Formula & Space group & Theory & Elastic stiffness constant C$_{44}$ [GPa] \\
\hline
Sc$_4$AsSe$_2$S & P2/m & ML-r2SCAN & 74 \\
Ca$_2$MnSi$_2$AgAu$_{23}$ & Ima2 & ML-r2SCAN & 20 \\
vanadium mononitride (VN) & Fm-3m & ML-r2SCAN & 142 \\
Y$_6$Ti$_3$B$_2$H$_2$S$_{17}$ & Pnma & ML-r2SCAN & 37 \\